{"formula": "Ba3W2O9", "sg": "R-3c", "case": "La on Ba's site, in the growth that favours it most", "xc": "ML-r²SCAN with HSE06 band edges", "remark": "further charges may be stable", "defect formation energy at mid-gap [eV]": -0.34}